# Predictions of a model fitted to DFT for known or invented materials (not simulated directly)

According to ML-r2SCAN+rVV10, the monolayer SnS2/RhTe2 interface has an unrelaxed work of separation W_sep of 0.26 J/m².